Estimated by a model fitted to DFT

crystal	case	theory	remark	transition level above valence band (+1/0) [eV]
Si-I	Co_i-O_i associate	estimated hybrid DFT (HSE06)	shallow levels aren't counted	1.11